MgBe3O4 in Pmn21, C on O's site | an ML model of the study of a defect (r²SCAN, against HSE06's band edges) (remark: further charges may be stable) | E_f(defect) at E_F = (E_V + E_C)/2 for the most favorable chemical potentials: 4.36 eV
MgIr2Tl7 in I4/mmm | ML-r2SCAN meta-GGA | bulk resistivity at room temperature: 55 μΩ cm
Ba2FeGa3 in #69 | ML-r2SCAN meta-GGA | predicted band-gap energy: 0.00 eV
C15H15FN4O2S2 in #15 | ML-HSE06 hybrid DFT | predicted band-gap energy: 3.67 eV
amorphous As63Mg30Ta7 oxynitride with 38% N | ML-r2SCAN meta-GGA (remark: a learned potential made the glass) | static dielectric constant ε_0: 12.6
SrCa8 in #139 | ML-r2SCAN meta-GGA | Drude plasma frequency: 3.68 eV
Pr2Tm2HfCdS9 in #2, sulfur-on-thulium antisite defect | ML-r²SCAN with HSE06 band edges (remark: further charges may be stable; 4f levels left out) | (0/1−) CTL above the VBM: 1.04 eV
CrFe3Bi2(PO4)6 in P1 | ML-HSE06 hybrid DFT | predicted band-gap energy: 2.07 eV
CoMnS2(0001) surface in #164 | ML-r2SCAN meta-GGA | work function φ: 5.39 eV
Zn2SnO4(100) (Imma) [spinel (110)] on Li3NbO4(110) (I-43m) | ML-r²SCAN+rVV10 (remark: this method failed a lab check) | work of interfacial separation: 1.30 J m-2
(H3O)LiSO4 in Pna21, Fe on Li's site | ML-HSE06 hybrid DFT (remark: further charges may be stable) | (1+/0) CTL above the VBM: 5.86 eV
AlNiSn in #129 | ML-r²SCAN+rVV10 | predicted band-gap energy: 0.00 eV